Properties predicted by machine learning for known or invented materials (not simulated directly):

amorphous Al47N39Y14 oxynitride with 73% N; ML-r2SCAN+rVV10 (remark: a learned potential made the glass); energy of formation: -1.56 eV/atom
amorphous Hf49N51 at 2.877 g/cm³; ML-r2SCAN+rVV10 (remark: a learned potential made the glass); energy of formation: -1.59 eV/atom
amorphous 79.5SiO2–12B2O3–8.4Na2O (mol%); ML-r2SCAN+rVV10 (remark: a learned potential made the glass); energy of formation: -2.83 eV/atom
amorphous Si74C16N10 at 2.227 g/cm³; ML-r2SCAN+rVV10 (remark: a learned potential made the glass); energy of formation: 0.16 eV/atom
amorphous 61.1SiO2–22.2B2O3–16.7P2O5 (mol%); ML-r2SCAN+rVV10 (remark: a learned potential made the glass); energy of formation: -2.65 eV/atom
amorphous 79SiO2–21SrO (mol%); ML-r2SCAN+rVV10 (remark: a learned potential made the glass); energy of formation: -3.06 eV/atom
amorphous Ba28W19Co26Te27; ML-r2SCAN+rVV10 (remark: a learned potential made the glass); energy of formation: -0.49 eV/atom
amorphous Si0.92Ca0.08O0.507N0.942; ML-r2SCAN+rVV10 (remark: a learned potential made the glass); energy of formation: -1.69 eV/atom